Estimates for ideal, clean interfaces

Task: estimate the ML-estimated r²SCAN+rVV10 result for Pd(110) (Fm-3m)/Pd3Sn(111) (Pm-3m).
Answer: work of separation 3 J/m^2

Task: estimate the ML-estimated r²SCAN+rVV10 result for a film of TiN(001) on MoC(10−10) (remark: this method has passed no lab check, and failed one on pairs that react).
Answer: work of separation 2.3 J/m^2

Q: What does ML-estimated r²SCAN+rVV10 give for Pa(110) (I4/mmm)/KLaO2(0001) (R-3m) (remark: this method failed a lab check: work of separation)?
A: The work of separation is 1.5 J/m^2.

Q: What does ML-estimated r²SCAN+rVV10 give for I4/mmm WSi2(101) on P63/mmc Cr2AlC(10-10)?
A: The work of separation is 2.2 J/m^2.

Task: estimate the ML-estimated r²SCAN+rVV10 result for Pd(111) (Fm-3m)/V3B4(001) (Immm).
Answer: work of separation 4.8 J/m^2

Task: estimate the ML-estimated r²SCAN+rVV10 result for Cu3Sn(001) (Pmmn)/VRh3(100) (Pm-3m).
Answer: work of separation 3.6 J/m^2

Q: What does ML-estimated r²SCAN+rVV10 give for I41/amd WB(001) on Fd-3m LiGa(111)?
A: The work of separation is 1.7 J/m^2.

Task: estimate the ML-estimated r²SCAN+rVV10 result for Cr3C2(001) (Pnma)/CeO2(111) (Fm-3m) (remark: this method failed a lab check: work of separation).
Answer: work of separation 2.8 J/m^2

Q: What does ML-estimated r²SCAN+rVV10 give for FeAl6(100) (Cmcm)/TiSb2(101) (I4/mcm)?
A: The work of separation is 1.7 J/m^2.

Task: estimate the ML-estimated r²SCAN+rVV10 result for YRh2(110) (Fd-3m)/ZnSnSb2(110) (I-42d) (remark: this method failed a lab check: work of separation).
Answer: work of separation 2.6 J/m^2

Task: estimate the ML-estimated r²SCAN+rVV10 result for TaO2(100) (P42/mnm)/LaRhO3(110) (Pnma) (remark: this method failed a lab check: work of separation).
Answer: work of separation 1.6 J/m^2

Task: estimate the ML-estimated r²SCAN+rVV10 result for Ir2Si(001) (Pnma)/Ta2C(10-10) (P-3m1).
Answer: work of separation 5.5 J/m^2

Task: estimate the ML-estimated r²SCAN+rVV10 result for a film of Os(0001) on diamond-structured C(111) (remark: this method failed its lab check).
Answer: work of separation 2.7 J/m^2

Task: estimate the ML-estimated r²SCAN+rVV10 result for P213 CoSi(111) on P6/mmm LaZn5(0001).
Answer: work of separation 3.4 J/m^2

Q: What does ML-estimated r²SCAN+rVV10 give for Pm-3m Ni3Si(100) on P6/mmm FeSn(20-21)?
A: The work of separation is 3.5 J/m^2.

Q: What does ML-estimated r²SCAN+rVV10 give for VP(10-10) (P63/mmc)/SrMg2Bi2(0001) (P-3m1) (remark: this method failed a lab check: work of separation)?
A: The work of separation is 0.8 J/m^2.

Task: estimate the ML-estimated r²SCAN+rVV10 result for ThNi2(10-11) (P6/mmm)/YGe(001) (Cmcm).
Answer: work of separation 2.3 J/m^2

Q: What does ML-estimated r²SCAN+rVV10 give for Cd(0001) on HfO2(−111) (baddeleyite structure) (remark: this method failed a lab check: a work of adhesion's change between two substrates)?
A: The work of separation is 0.6 J/m^2.

Task: estimate the ML-estimated r²SCAN+rVV10 result for Pt(100) (Fm-3m)/CuAl2(101) (I4/mcm).
Answer: work of separation 5 J/m^2

Task: estimate the ML-estimated r²SCAN+rVV10 result for WC(11-20) (P-6m2)/Ta2Si(112) (I4/mcm).
Answer: work of separation 5.5 J/m^2

Q: What does ML-estimated r²SCAN+rVV10 give for YB12(111) (Fm-3m)/MgB4(001) (Pnma) (remark: this method failed a lab check: work of separation)?
A: The work of separation is 3.9 J/m^2.

Q: What does ML-estimated r²SCAN+rVV10 give for a film of Ir(111) on CdF2(110) (remark: this method failed a lab check: a work of adhesion's change between two substrates)?
A: The work of separation is 1.1 J/m^2.

Q: What does ML-estimated r²SCAN+rVV10 give for NbP(001) (I41md)/Na(100) (Im-3m)?
A: The work of separation is 1.3 J/m^2.

Q: What does ML-estimated r²SCAN+rVV10 give for Pnma GeSe(001) on Cmc21 Cs2S3(010)?
A: The work of separation is 0.3 J/m^2.

Q: What does ML-estimated r²SCAN+rVV10 give for P-62m Pd2Ge(10-10) on P63/m Nb3Se4(10-10)?
A: The work of separation is 1.7 J/m^2.

Q: What does ML-estimated r²SCAN+rVV10 give for CdBr2(0001) (P63mc)/BaO2(110) (I4/mmm)?
A: The work of separation is 0.3 J/m^2.

Q: What does ML-estimated r²SCAN+rVV10 give for NiB(010) (Cmcm)/Sn(100) (I41/amd)?
A: The work of separation is 1.7 J/m^2.

Q: What does ML-estimated r²SCAN+rVV10 give for P-3m1 Mg3Sb2(10-11) on Fm-3m Li2Te(111)?
A: The work of separation is 0.6 J/m^2.

Task: estimate the ML-estimated r²SCAN+rVV10 result for CoSi2(110) (Fm-3m)/SrPd2(111) (Fd-3m).
Answer: work of separation 2.3 J/m^2

Task: estimate the ML-estimated r²SCAN+rVV10 result for R-3m HgIn(11-20) on P-3m1 MgCl2(0001) (remark: this method failed a lab check: work of separation).
Answer: work of separation 0.2 J/m^2

Q: What does ML-estimated r²SCAN+rVV10 give for YGa2(11-20) (P6/mmm)/LaOF(100) (P4/nmm) (remark: this method failed a lab check: work of separation)?
A: The work of separation is 1 J/m^2.

Q: What does ML-estimated r²SCAN+rVV10 give for Y(0001) on NbO(110) (niobium monoxide structure) (remark: this method has passed no lab check, and failed one on pairs that react)?
A: The work of separation is 3.3 J/m^2.